Estimated by a model fitted to DFT

Compound & Space group & System & Theory & Remark & Result \\
\hline
monoclinic HfO2 & P21/c & N on O's site next to interstitial Co & estimated hybrid DFT (HSE06) & shallow levels aren't counted & (+6/+5) transition level below the conduction band 4.92 eV \\
alpha-Al2O3 & - & complex formed by Re at the Al position and a vacant O site (ReAl–VO) & ML-estimated hybrid DFT (HSE06) & shallow levels aren't counted & (+3/+2) triple donor level below the conduction band 5.87 eV \\
indium gallium zinc oxide InGaZnO4 & P2/m & complex formed by F at the O position and Sb at the Zn position (FO–SbZn), an ordered alloy & ML-hybrid DFT (HSE06) & shallow levels aren't counted & (+1/0) donor level below the conduction band 0.16 eV \\
β-Si3N4 & P63/m & complex formed by S at the N position and Se at the N position (SN–SeN) & surrogate hybrid DFT (HSE06) & shallow levels aren't counted & (+2/0) transition level below the conduction band 1.97 eV \\
4H-SiC & P63mc & complex formed by S at the Si position and the vanadium interstitial & surrogate hybrid DFT (HSE06) & shallow levels aren't counted & (+4/+3) transition level below the conduction band 2.75 eV \\
sinoite (Si2N2O) & - & complex formed by La at the Si position and the H interstitial (La(Si)–H(i)) & ML-estimated hybrid DFT (HSE06) & shallow levels aren't counted & (+1/0) donor level below the conduction band 5.83 eV \\
ordered Hf0.5Zr0.5O2 & Pc & complex formed by In at the Zr position and Na at the Hf position (InZr–NaHf), an ordered alloy & ML-estimated hybrid DFT (HSE06) & shallow levels aren't counted & (0/-1) acceptor level below the conduction band 4.55 eV \\